Output of a DFT surrogate for real and hypothetical materials (not first-principles results).

a-Ta₄₅Zn₅₅ was studied in ML-r²SCAN (remark: a learned potential made the glass), where its formation energy per atom equals 0.11 eV atom⁻¹. Within ML-r2SCAN+rVV10, non-crystalline 69.5Ta₂O₅-30.5SrO (mol%) (remark: a learned potential made the glass) is found to have a formation energy per atom of -3.12 eV atom⁻¹. non-crystalline 33.8In₂O₃-46ZnO-10.1Ga₂O₃-10.1WO₃ (mol%) was studied in ML-r2SCAN+rVV10 (remark: a learned potential made the glass), where its formation energy per atom equals -1.80 eV atom⁻¹. Within ML-r2SCAN+rVV10, non-crystalline Ge₃₄As₁₃Sn₄₆S₇ (remark: a learned potential made the glass) is found to have a formation energy per atom of 0.08 eV atom⁻¹. non-crystalline Si₀.₆₄Ga₀.₃₆O₀.₄₈₁N₀.₈₉₃ was studied in ML-r2SCAN+rVV10 (remark: a learned potential made the glass), where its formation energy per atom equals -1.44 eV atom⁻¹. Within ML-r2SCAN+rVV10, non-crystalline 89.5ZrO₂-6.1Na₂O-4.4Al₂O₃ (mol%) (remark: a learned potential made the glass) is found to have a formation energy per atom of -3.55 eV atom⁻¹. Within ML-r2SCAN+rVV10, non-crystalline Ge₄₅Se₃₀Te₂₅ (remark: a learned potential made the glass) is found to have a formation energy per atom of -0.05 eV atom⁻¹. amorphous Zr72Ti28 oxide was studied in ML-r2SCAN+rVV10 (remark: a learned potential made the glass), where its formation energy per atom equals -3.57 eV atom⁻¹. Within ML-r2SCAN+rVV10, non-crystalline As₂₈Sn₁₇Ge₅Te₅₀ (remark: a learned potential made the glass) is found to have a formation energy per atom of 0.02 eV atom⁻¹. Within ML-r²SCAN, amorphous Co47P44Mo9 (remark: a learned potential made the glass) is found to have a formation energy per atom of -0.30 eV atom⁻¹. amorphous Sb5Se5Te90 was studied in ML-r2SCAN+rVV10 (remark: a learned potential made the glass), where its formation energy per atom equals 0.11 eV atom⁻¹. amorphous Al82Sb16La2 oxide was studied in ML-r2SCAN+rVV10 (remark: a learned potential made the glass), where its formation energy per atom equals -2.90 eV atom⁻¹. non-crystalline Ge₃₂In₂₇Te₄₁ was studied in ML-r2SCAN+rVV10 (remark: a learned potential made the glass), where its formation energy per atom equals -0.07 eV atom⁻¹. Within ML-r2SCAN+rVV10, non-crystalline 49.2ZrO₂-39.1HfO₂-11.7La₂O₃ (mol%) (remark: a learned potential made the glass) is found to have a formation energy per atom of -3.74 eV atom⁻¹. a-Fe₆₄Cr₁₃P₁₈Zr₅ was studied in ML-r²SCAN (remark: a learned potential made the glass), where its formation energy per atom equals -0.09 eV atom⁻¹. Within ML-r2SCAN+rVV10, non-crystalline Ta₀.₈₈Si₀.₁₂O₁.₂₉₇N₀.₇₆₂ (remark: a learned potential made the glass) is found to have a formation energy per atom of -2.32 eV atom⁻¹.